Estimated by a model fitted to DFT

Crystal & Method & W$_{sep}$ [J m⁻²] \\
\hline
Ta$_5$Si$_3$(110) on Ta$_2$Se$_3$(10$\bar{1}$) & ML-predicted r2SCAN+rVV10 & 1.81 \\